Estimates from a network trained on simulations for real and hypothetical materials (not calculations):

ML-r2SCAN+rVV10 with HSE06 band edges run on scandium(III) telluride (001)/Sr3Sn2O7(100) heterojunction finished: valence band offset (Sc2Te3 relative to Sr3Sn2O7) = 3.27 eV